Learned estimates of DFT results for possibly hypothetical materials (not calculations):

When a film of Y₂C on AlAs(110) is calculated with ML-r2SCAN, the areal energy density of the interface is -0.91 J m⁻².
When a film of Mo₂B on AlN(0001̄) is calculated with ML-r2SCAN, the areal energy density of the interface is 3.02 J m⁻².